Neural-network predictions:

La-Pt-In compound La2Pt9In in Cmmm; ML-r2SCAN; largest principal value of ωp 4.17 eV
hafnium magnesium telluride HfMg2Te4 in Pmm2; ML-r2SCAN+rVV10; largest principal value of ωp 0.83 eV